{"formula": "NbTa(010) surface", "sg": "Cmmm", "xc": "ML-DFT (r2SCAN)", "work function φ [eV]": 4.7}
{"formula": "Cs2CaTe2", "sg": "Ibam", "xc": "ML-r2SCAN and r2SCAN+rVV10", "total (electronic + ionic) dielectric constant": 7}
{"formula": "Na2Sc2NpS6", "sg": "C2/m", "case": "neutral S vacancy (V_S), S-rich conditions", "xc": "ML-r2SCAN+rVV10", "formation energy [eV]": 4.0}
{"formula": "amorphous aluminum magnesium tantalum oxide (Al0.44Mg0.32Ta0.24O1.58)", "xc": "ML-DFT (r2SCAN)", "remark": "a learned potential made the glass", "static dielectric constant": 12}
{"formula": "tetragonal MoO2(100)/orthorhombic GdAlO3(110)", "xc": "ML-r2SCAN+rVV10 with HSE06 band edges", "remark": "this method failed a lab check; 4f levels left out", "Schottky barrier height for electrons [eV]": 3.7}
{"formula": "HgZn3Te4", "sg": "P3m1", "xc": "ML-hybrid DFT (HSE06)", "predicted electronic band gap [eV]": 1.4}
{"formula": "SrY2F10", "sg": "Cc", "xc": "ML-r2SCAN+rVV10", "predicted electronic band gap [eV]": 2.6}
{"formula": "BaSbO3", "sg": "R-3", "case": "vacancy-mediated Ba self-diffusion, ion charge: 2, path: the easiest", "xc": "ML-HSE06 on a learned potential's paths", "barrier height for migration [eV]": 2.0}
{"formula": "amorphous Hf53Mg25B22 oxide", "xc": "ML-r2SCAN with HSE06's shift", "remark": "a learned potential made the glass; this method failed a lab check", "predicted E_Tauc [eV]": 5.7}
{"formula": "SnSbS2Cl", "sg": "P-1, No. 2", "case": "tin-site samarium", "xc": "ML-hybrid DFT (HSE06)", "remark": "further charges may be stable; 4f levels left out", "donor level (0/+) above Ev [eV]": 1.8}
{"formula": "ZnSe", "sg": "F-43m", "case": "Zn and Se on each other's sites, charge: 0", "xc": "ML-r2SCAN+rVV10", "close anti-site pair energy [eV]": 6.8}
{"formula": "In0.5625Al0.4375As0.875Sb0.125/GaAs0.25Sb0.75 on InP(110)", "xc": "ML-HSE06 + spin-orbit coupling", "remark": "this method failed a lab check", "VBO (In0.5625Al0.4375As0.875Sb0.125 relative to GaAs0.25Sb0.75) [eV]": -0.7}